# ML estimates (not calculations)

Within ML-r2SCAN+rVV10, Mg3Pd2Pt (space group No. 164) is found to have an estimated bandgap energy of 0.0 eV.

Within an ML model of a learned potential, amorphous Sb22Si21Se14Te43 is found to have a density ρ of 4.7 g/cm3.